According to ML-DFT-r2SCAN, BaEr3Co7Si7 (P4/nmm) has a Poisson ratio of 0.212.

At the ML-DFT-r2SCAN level, MgCr (Imma) shows a Poisson ratio of 0.204.

According to ML-DFT-r2SCAN, GaRh2B4 (Immm) has a Poisson ratio of 0.330.

At the ML-DFT-r2SCAN level, LiPd2Be15 (P1) shows a Poisson ratio of 0.151.

At the ML-DFT-r2SCAN level, BaCoCu4 (Pmma) shows a Poisson ratio of 0.323.

According to ML-DFT-r2SCAN, Ni2AuCu2 (P4/mbm) has a Poisson ratio of 0.354.

At the ML-r²SCAN+rVV10 level, C9H11AlO2S (P-1) shows a Poisson ratio of 0.293.

According to ML-r²SCAN+rVV10, Rb2MgScTa2Ag5Se11 (P21/m) has a Poisson ratio of 0.322.

At the ML-DFT-r2SCAN level, CuRh6Al5 (Cmmm) shows a Poisson ratio of 0.277.

At the ML-r²SCAN+rVV10 level, Al4OF6 (Pmn21) shows a Poisson ratio of 0.276.

At the ML-r²SCAN+rVV10 level, Ga6Si3SeS2 (Cm) shows a Poisson ratio of 0.247.

According to ML-DFT-r2SCAN, Ca3ZrTi2N6 (C2/m) has a Poisson ratio of 0.198.